Surrogate-model predictions

estimated DFT-HSE06 predicts that the Li–N complex (Li_Al–N_i) in theta-Al2O3 has a complex binding energy (isolated defects minus complex) for (Li_Al-N_i)[2+] from Li_Al[0] + N_i[2+] of 2.06 eV.
ML-estimated DFT-HSE06 gives the Zn–vacancy pair (Zn_Ge–V_Ge) in Ge-I a complex binding energy (isolated defects minus complex) for EF at the VBM of 1.34 eV.
ML-predicted DFT-HSE06 predicts that the Ag–Sc complex (Ag_B–Sc_B) in h-BN in P6_3/mmc (remark: shallow levels aren't counted) has a (+/0) charge transition level above the VBM of 0.57 eV.
estimated DFT-HSE06 predicts that the Si–Cr complex (Si_Al–Cr_i) in wurtzite AlN (remark: shallow levels aren't counted) has a (0/−) charge transition level below the CBM of 0.4 eV.
estimated DFT-r2SCAN gives vacancy-assisted diffusion of substitutional N on O sites in α-quartz GeO2 (q = +3) a migration barrier of 2.43 eV.
estimated DFT-HSE06 gives La on Mo's site next to interstitial Ni in 2H-MoS2 in P63/mmc (remark: shallow levels aren't counted) a (+/0) charge transition level above the VBM of 0.16 eV.
ML-DFT-r2SCAN gives diffusion of interstitial Hf in cuprite Cu2O (q = +2) a migration barrier of 1.15 eV.
estimated DFT-HSE06 gives the F–Na complex (F_i–Na_i) in wurtzite GaN a complex binding energy (isolated defects minus complex) for EF at the VBM of -0.03 eV.
ML-estimated DFT-HSE06 predicts that the Sn–vacancy complex (Sn_Ge–V_Ge) in zinc-blende Si0.5Ge0.5 (modeled as an ordered alloy) (remark: shallow levels aren't counted) has a (−/2−) charge transition level above the VBM of 0.72 eV.
ML-estimated DFT-HSE06 predicts that the Br–Ti complex (Br_Te–Ti_Zn) in sphalerite ZnTe (remark: shallow levels aren't counted) has a (2+/+) charge transition level above the VBM of 0.29 eV.
ML-estimated DFT-HSE06 gives the Ga–Ta complex (Ga_Zr–Ta_Zr) in ordered Hf0.5Zr0.5O2 in Pc (modeled as an ordered alloy) (remark: shallow levels aren't counted) a (+/0) charge transition level above the VBM of 0.73 eV.
surrogate DFT-HSE06 predicts that the B–Be complex (B_Ga–Be_Ga) in CuAu-I ordered In0.5Ga0.5As (modeled as an ordered alloy) has a complex binding energy (isolated defects minus complex) for neutral pair from neutral constituents of -0.07 eV.